Surrogate-model predictions for materials that may not exist (not simulated directly).

With ML-r²SCAN and r²SCAN+rVV10, we obtain for bischofite (MgCl2·6H2O) a static dielectric constant of 5.5.
Calculations on orthorhombic MgBeTe2 (magnesium beryllium telluride) [Pnma] with ML-r²SCAN and r²SCAN+rVV10 yield a static dielectric constant of 9.
With ML-r²SCAN+U and HSE06, we obtain for TaMoO5 [C2/c] a static dielectric constant of 74.
Calculations on LaGd4Y3O8Te2F4 [P4mm] with ML-r2SCAN yield a static dielectric constant of 20.
Calculations on monoclinic Ba2Cl2O2Zn [C2/m] with ML-HSEsol yield a static dielectric constant of 11.
With ML-r²SCAN+U+rVV10 and HSE06, we obtain for rhombohedral MnBr2 (manganese bromide) [R-3m] a static dielectric constant of 7.
With ML-r2SCAN, we obtain for K2PdSi5S12 [P4/nbm] a static dielectric constant of 6.1.
With ML-r²SCAN+U and HSE06, we obtain for monoclinic As4CuNiO12 [C2] a static dielectric constant of 8.
With ML-r2SCAN, we obtain for monoclinic C2CaN2S2 [C2/c] a static dielectric constant of 8.
Calculations on monoclinic NbO12Sm2TaZr2 [P2] with ML-PBE0 yield a static dielectric constant of 25.
With ML-r²SCAN and r²SCAN+rVV10, we obtain for rhombohedral K3Er2Br9 (potassium erbium bromide) [R-3c] a static dielectric constant of 7.
With ML-r²SCAN and r²SCAN+rVV10, we obtain for rhombohedral Cd2Hf3S4Se6Te4Zr3 [R-3] a static dielectric constant of 26.
Calculations on monoclinic RbS3Sb [P2_1] with ML-r2SCAN yield a static dielectric constant of 11.
With ML-r²SCAN and r²SCAN+rVV10, we obtain for orthorhombic Mg3N5PSi [Pna2_1] a static dielectric constant of 8.
Calculations on monoclinic CuGa6O14PdV [C2/c] with ML-HSE06 yield a static dielectric constant of 16.
With ML-r²SCAN and r²SCAN+rVV10, we obtain for hexagonal SSeW [P6_3mc] a static dielectric constant of 11.